Estimates from a network trained on simulations for real and hypothetical materials (not calculations):

Crystal  Space group  System  Functional  Result
Zr3BaC  Cmcm  (011) facet  an ML model of the study of adsorption in HSE06 (starting from r²SCAN's structures)  adsorption energy of OH by HSE06 -2.51 eV
LaTiN2  P4/nmm  (211) surface  an ML model of the study of adsorption in HSE06+D4 (starting from r²SCAN's structures)  adsorption energy of HCOO by HSE06+D4 -3.88 eV